Surrogate-model predictions

α-quartz SiO2 (space group P3221), Mg_Si-Na_i pair | estimated HSE06 (remark: shallow levels aren't counted) | +1/0 level, VBM-referenced 1.46 eV
diamond (C), As_C-Ni_i pair | ML-HSE06 | energy lowering upon pairing, As_C(0) + Ni_i(-1) → As_C–Ni_i(-1) 2.64 eV
silicon, Na_i-Si_i pair | surrogate HSE06 (remark: shallow levels aren't counted) | thermodynamic charge transition level (0/-1) from the valence band 0.93 eV
Al2O3 (space group C2/m), W on interstitial sites, q = +3, θ-phase | ML-HSE06 | migration barrier 1.77 eV
polar orthorhombic HfO2 (space group Pca21), B on Hf's site next to P on O's site | surrogate HSE06 (remark: shallow levels aren't counted) | energy of the +4/+2 transition above the valence band top 2.43 eV
ZrO2, N on interstitial sites [-1], monoclinic | estimated r2SCAN | migration barrier 2.02 eV
HfZrO4 (space group Pc), 1NN complex of substitutional Zn on the Hf site with substitutional Ge on the Zr site, an ordered alloy | ML-predicted HSE06 | binding energy when E_F lies at the host's own trapped hole's level 0.41 eV
rhombohedral LaAlO3 (space group R-3c), nearest-neighbour configuration of a single Mg atom replacing La and the F_i defect | estimated HSE06 (remark: shallow levels aren't counted) | transition level above valence band (+1/0) 0.45 eV
4H-SiC, single K interstitial next to the Si_C substitutional defect | ML-predicted HSE06 (remark: shallow levels aren't counted) | ε(+2/+1) − E_V 0.01 eV
hexagonal GaN, Cd on Ga's site next to La on Ga's site | estimated HSE06 (remark: shallow levels aren't counted) | 0/-1 transition level relative to the CBM (downward) 2.43 eV
wurtzite ZnO (space group P63mc), complex of B at a Zn site and a Cl_O substitution | ML-HSE06 | binding energy evaluated at the valence band's top -0.3 eV
molybdenite (MoS2) (space group P63/mmc), F_S-Be_i pair | ML-predicted HSE06 (remark: shallow levels aren't counted) | ε(+1/0) above the valence band maximum 1.25 eV
Si3N4 (space group P63/m), Hf_i with charge 0, β-phase | surrogate r2SCAN | rate-limiting migration barrier 0.7 eV
NiSi2 (space group Fm-3m), vacancy-mediated Sr_Ni (V_Ni partner), fluorite-type | estimated r2SCAN | activation energy for migration 3.18 eV
rutile GeO2, Si on Ge's site next to Zn on Ge's site | ML-estimated HSE06 | association energy for Si_Ge(0) + Zn_Ge(0) → Si_Ge–Zn_Ge(0) 0.33 eV
cubic InP (space group F-43m), Re in place of one In atom next to a Co atom at an interstitial site | ML-predicted HSE06 (remark: shallow levels aren't counted) | +3/+2 ionization level above the VBM 0.16 eV